Estimates, from a fitted model

Table. ML-estimated incompressibility [GPa].
OsC2 380
V7N8 270
Br0.8F0.2 8
C2O3 (space group #56) 13
CsC3 22
K2AlH5 21
ZnYbSi4N7 190
Fe9In2Eu3S15 55
RbP3O8 30
Mn8N 140
LaY0.21Mn0.79O3 (space group Pnma) 140
Mn2Mg12TcO18 150
Ca0.97Zr0.468Hf0.052Ge1.5Se5 38
Zn2Si0.94Ge0.06H2O5 74
Ta0.2W0.8 290
SmLaO3 (space group #12) 140
TmRbCl4 19
Ni7Sc (space group #225) 170
Si4Sn3 (space group P63/m) 70
MgCeSi2 79
Rb0.8K0.2ZnF3 71
Cs3NaCr2I10 12
Nd0.06Gd0.94V2BiO8 110
Zr3GeC2 180